# Estimates from a network trained on simulations (not simulated directly)

Rh5CuNb2 (P-3) / ML-r²SCAN / ΔHf -0.5 eV per atom
Be3Ta2S8 (Pbam), S-site vacancy (V_S), at the allowed chemical potentials that minimize its formation energy / ML-r²SCAN with HSE06 band edges (remark: further charges may be stable) / defect formation energy at mid-gap 1.4 eV
Ag2GeO3 (Imm2), (010) surface plane / ML-RPBE / DFT-RPBE adsorption energy E_ads of O 3.3 eV
ScHgTlF6 (P63) / ML-HSE06 / estimated band gap 4.5 eV
Ga7ScP8 (Cm) / ML-r²SCAN / αV/3 at 300 K 5 ×10⁻⁶ K⁻¹
amorphous Ta42Y40Si18 oxide / ML-r²SCAN+rVV10 (remark: a learned potential made the glass) / gravimetric density 6.1 g/cm3
Ir(111) contact to PdS2 monolayer / ML-r²SCAN+rVV10 / unrelaxed separation energy per unit area 1.9 J m-2
UNa2SiO6 (P42/m), O-site vacancy (V_O) / ML-r²SCAN (remark: further charges may be stable) / ε(+1/0) − Ev 3.3 eV
ZrP2S6 (Fdd2), (010) surface plane, from the bulk band edges / ML-r²SCAN+rVV10 / IP 6.8 eV
amorphous Ta0.54Si0.24Ge0.22O2.27 / ML-r²SCAN with HSE06's shift (remark: a learned potential made the glass; this method failed a lab check) / estimated optical band gap Eg from the Tauc plot 5.0 eV
C3H7S5O6 (P-1) / ML-r²SCAN+rVV10 / electron effective mass m* 7 mₑ
Mg3SiPo4 (Pm-3m), (310) surface / ML-r²SCAN / specific surface energy 0.2 J m-2